Machine-learning estimates, not calculations

I-42d CuInSe2(101) on I41/amd HfSiO4(100) | ML-r2SCAN+rVV10 | separation work 0.37 J/m2
LaPb3(111)/MoB2(01-12) interface | ML-r2SCAN+rVV10 | separation work 2.23 J/m2
Co2MnSi(110)/HfN(100) interface | ML-r2SCAN+rVV10 | separation work 2.82 J/m2
Pmmn TaNi3(001) on R-3 Y6WO12(10-11) | ML-r2SCAN+rVV10 (remark: this method failed a lab check: work of separation) | separation work 2.13 J/m2
O-terminated PtCoO2(0001)/Pb(111) interface | ML-r2SCAN+rVV10 (remark: this method has passed no lab check, and failed one on pairs that react) | ideal work of separation (W_sep) 2.42 J/m2
P21/c La2SiO5(100) on R-3m RbSmO2(10-14) | ML-r2SCAN+rVV10 | separation work 1.17 J/m2
P-6m2 WC(10-10) on Fd-3m SrPd2(100) | ML-r2SCAN+rVV10 | separation work 3.22 J/m2
PmPo(100)/4H SiC(11-20) interface | ML-r2SCAN+rVV10 (remark: this method failed a lab check: work of separation) | separation work 1.64 J/m2
Ti-terminated Ti2GaC(0001)/Sr(001) interface | ML-r2SCAN+rVV10 (remark: this method has passed no lab check, and failed one on pairs that react) | ideal work of separation (W_sep) 1.67 J/m2
YCu5(11-21)/LaCu2(0001) interface | ML-r2SCAN+rVV10 | separation work 2.93 J/m2
ZrS(001)/K2PdCl4(201) interface | ML-r2SCAN+rVV10 (remark: this method failed a lab check: work of separation) | separation work 0.46 J/m2
CeO2(110)/orthorhombic perovskite BaTiO3(010) interface | ML-r2SCAN+rVV10 | separation work 1.39 J/m2
Co2MnSi(110)/CuInS2(101) interface | ML-r2SCAN+rVV10 (remark: this method failed a lab check: work of separation) | separation work 1.71 J/m2
Hg3S2Cl2(100)/KZnF3(100) interface | ML-r2SCAN+rVV10 | separation work 0.51 J/m2
Fe(110)/BaBr2(001) interface | ML-r2SCAN+rVV10 (remark: this method failed a lab check: work of separation) | separation work 0.66 J/m2
TiRe(110)/Ti5Al2C3(0001) interface | ML-r2SCAN+rVV10 | separation work 4.95 J/m2